Rough figures, taken from calculations and perturbed at random

Calculations on the C_Si–C_i complex in 4H-SiC (P63mc, no. 186) with approximate HSE06 yield a (+/2+) CTL above the VBM of 1.21 eV.
Calculations on the F_O–Ge_Al complex in α-Al2O3 with approximate HSE06 (remark: some electrons of F_O–Ge_Al(-3) may be the host's own) yield a (3-/0) CTL above the VBM of 7.31 eV.
Calculations on the Ba_Hf–Mg_Hf complex in monoclinic HfO2 with approximate HSE06 yield a pair binding energy (Ba_Hf (q = -2) + Mg_Hf (q = -2) → (Ba_Hf-Mg_Hf) (q = -4), isolated defects minus complex) of -0.62 eV.
Calculations on C on N's site next to Mn on Ga's site in wurtzite GaN (P63mc) with approximate HSE06 yield a (0/+) CTL above the VBM of 1.46 eV.